Sc₃CoC₄ contact on InGaP₂(001) by ML-r2SCAN => interface energy E_int -0.47 J/m2
Mo₃Ga contact on InGaAs₂(110) by ML-r2SCAN => interface energy E_int 1.47 J/m2
Pd₂Ga contact on GaAs(110) by ML-r2SCAN => interface energy E_int 0.90 J/m2
YSe contact on Si(110) by ML-r2SCAN => interface energy E_int 0.59 J/m2
Y₃Ge₅ contact on β-Ga₂O₃(001) by ML-r2SCAN => interface energy E_int -2.31 J/m2
Sn₄As₃ contact on Si(110) by ML-r2SCAN => interface energy E_int 0.59 J/m2
Sc₂Pt contact on 4H-SiC(0001̄) by ML-r2SCAN => interface energy E_int 1.21 J/m2
HfC on AlN(0001) by ML-r2SCAN => interface energy E_int 1.73 J/m2
IrSi contact on CdSe(101̄0) by ML-r2SCAN => interface energy E_int 1.51 J/m2
Nb₄N₅ contact on GaAs(110) by ML-r2SCAN => interface energy E_int 1.71 J/m2
CrB contact on AlGaN₂(0001̄) by ML-r2SCAN => interface energy E_int 2.79 J/m2
HfGa₃ contact on Ge(111) by ML-r2SCAN => interface energy E_int 0.96 J/m2
PtSn₄ contact on AlGaSb₂(110) by ML-r2SCAN => interface energy E_int 0.48 J/m2
YGe contact on 4H-SiC(0001) by ML-r2SCAN => interface energy E_int 1.86 J/m2
Ti₃SiC₂ contact on GaAs(001) by ML-r2SCAN => interface energy E_int -0.83 J/m2
Ni₃B contact on 6H-SiC(0001) by ML-r2SCAN => interface energy E_int 1.48 J/m2
Y₂In contact on Si(001), with interfacial Mg by ML-r2SCAN => interface energy E_int -0.28 J/m2
TiNi₂Ga contact on Ge(111) by ML-r2SCAN => interface energy E_int 0.49 J/m2
NbGe₂ contact on Ge(110) by ML-r2SCAN => interface energy E_int 1.16 J/m2
NbAu2 on AlN(0001) by ML-r2SCAN => interface energy E_int 1.99 J/m2
ScIr2 on Ge(110) by ML-r2SCAN => interface energy E_int 0.21 J/m2
ErPt₃ contact on CdS(0001) by ML-r2SCAN => interface energy E_int 0.23 J/m2
LaSi2 on diamond(111) by ML-r2SCAN => interface energy E_int 2.86 J/m2
YPt₂ contact on ZnS(001) by ML-r2SCAN => interface energy E_int -0.10 J/m2